- GeTe2O6 [Pa-3, cubic], palladium substitutional on oxygen, growth conditions most conducive to defect formation: ML-r2SCAN with HSE06 band edges (remark: further charges may be stable) formation energy with Fermi level in mid gap 3.41 eV
- TaTmBa8C6O24 [Fm-3m, cubic], barium monovacancy, growth conditions most conducive to defect formation: ML-r2SCAN with HSE06 band edges (remark: further charges may be stable) formation energy with Fermi level in mid gap -0.01 eV
- SnSr2O4 [P42/ncm, tetragonal], interstitial hydrogen atom: an ML model of the study of a defect (r2SCAN, against HSE06's band edges) (remark: further charges may be stable) defect's formation energy in mid-gap, under the growth that favours it 0.41 eV
- BaTe2 [Pc, monoclinic], interstitial hydrogen atom, growth conditions most conducive to defect formation: ML-r2SCAN+rVV10 with HSE06 band edges (remark: further charges may be stable) formation energy with Fermi level in mid gap 1.45 eV
- In2FeMnO6 [P21/c, monoclinic], oxygen monovacancy, growth conditions most conducive to defect formation: ML-r2SCAN with HSE06 band edges (remark: further charges may be stable) formation energy with Fermi level in mid gap 0.87 eV
- PbHfCaO5 [C2/c, monoclinic], lead-on-hafnium antisite, growth conditions most conducive to defect formation: ML-r2SCAN with HSE06 band edges (remark: further charges may be stable) formation energy with Fermi level in mid gap 0.61 eV
- NbCuO3 [Pnma, orthorhombic], oxygen interstitial, growth conditions most conducive to defect formation: ML-r2SCAN with HSE06 band edges (remark: further charges may be stable) formation energy with Fermi level in mid gap 1.61 eV
- majindeite (Mo3Mg2O8), lithium substitutional on magnesium, growth conditions most conducive to defect formation: ML-r2SCAN with HSE06 band edges (remark: further charges may be stable) formation energy with Fermi level in mid gap 0.55 eV
- BeCd4Se5 [I-4, tetragonal], aluminum substitutional on beryllium, growth conditions most conducive to defect formation: ML-r2SCAN+rVV10 with HSE06 band edges (remark: further charges may be stable) formation energy with Fermi level in mid gap -0.70 eV
- InCaPTe [R3m, rhombohedral], iron substitutional on indium, growth conditions most conducive to defect formation: ML-r2SCAN+rVV10 with HSE06 band edges (remark: further charges may be stable) formation energy with Fermi level in mid gap 1.25 eV
- Sc2Se3 [C2/m], As on Se's site, in the growth that favours it most: ML-r2SCAN with HSE06 band edges (remark: further charges may be stable) formation energy with Fermi level in mid gap 1.06 eV
- ordered Mg1.5Zn1.5Al2S6 [P-1, triclinic], sulfur-on-zinc antisite, growth conditions most conducive to defect formation: ML-r2SCAN+rVV10 with HSE06 band edges (remark: further charges may be stable) formation energy with Fermi level in mid gap 1.67 eV